Surrogate-model predictions

[surrogate HSE06] alpha-aluminum(III) oxide, Sb–N defect pair (Sb_{Al}–N_{O}) (remark: shallow levels aren't counted): transition level above valence band (-1/-3) = 7.54 eV
[ML-estimated HSE06] monoclinic ZrO2 (P21/c), Ag on Zr's site next to Hf on Zr's site (remark: shallow levels aren't counted): transition level above valence band (-2/-3) = 1.91 eV
[ML-HSE06] alpha-beryllium monoxide, N–Mo defect pair (N_{i}–Mo_{Be}) (remark: shallow levels aren't counted): transition level above valence band (-2/-3) = 7.6 eV
[surrogate HSE06] HfSiO4 (I41/amd), Sn on Hf's site next to interstitial F (remark: shallow levels aren't counted): transition level above valence band (+1/0) = 0.78 eV
[ML-predicted HSE06] gallium mononitride, N–vacancy defect pair (N_{i}–V_{Ga}) (remark: shallow levels aren't counted): transition level above valence band (0/-1) = 2.23 eV
[ML-estimated HSE06] β-trisilicon tetranitride, Ga–Al defect pair (Ga_{Si}–Al_{Si}) (remark: shallow levels aren't counted): transition level above valence band (0/-1) = 0.65 eV
[estimated HSE06] beta-carborundum, O–S defect pair (O_{i}–S_{Si}) (remark: shallow levels aren't counted): transition level above valence band (+1/0) = 1.76 eV
[ML-HSE06] HfZrO4 (Pc), S on O's site next to Ti on Hf's site, an ordered alloy (remark: shallow levels aren't counted): transition level above valence band (+6/+4) = 1.05 eV
[surrogate HSE06] zinc-blende GaAs (F-43m), Nb on Ga's site next to interstitial O (remark: shallow levels aren't counted): transition level above valence band (+1/0) = 0.66 eV
[ML-estimated HSE06] diamond (carbon), O–P defect pair (O_{i}–P_{C}) (remark: shallow levels aren't counted): transition level above valence band (+1/-1) = 2.57 eV
[ML-HSE06] monoclinic HfO2 (P21/c), Li on Hf's site next to Ta on Hf's site (remark: shallow levels aren't counted): transition level above valence band (0/-2) = 1.49 eV
[ML-estimated HSE06] argutite (germanium(IV) oxide), Mn–C defect pair (Mn_{i}–C_{O}) (remark: shallow levels aren't counted): transition level above valence band (+5/+3) = 0.7 eV
[ML-estimated HSE06] cubic Y2O3 (Ia-3), vacancy of Y next to interstitial Be (remark: shallow levels aren't counted): transition level above valence band (-1/-3) = 5.61 eV
[surrogate HSE06] α-quartz silicon(IV) oxide (P3_221), Na–P defect pair (Na_{i}–P_{O}) (remark: shallow levels aren't counted): transition level above valence band (+2/+1) = 1.65 eV
[ML-predicted HSE06] zinc monoxide, vacancy–Ge defect pair (V_{Zn}–Ge_{Zn}) (remark: shallow levels aren't counted): transition level above valence band (+2/+1) = 0.01 eV
[ML-predicted HSE06] indium monophosphide, H–Fe defect pair (H_{i}–Fe_{In}) (remark: shallow levels aren't counted): transition level above valence band (+1/0) = 0.08 eV